# ML estimates for known or invented materials

Mn3TiO6 [P1]
functional: ML-r2SCAN+U
ΔE_f: -2.39 eV atom⁻¹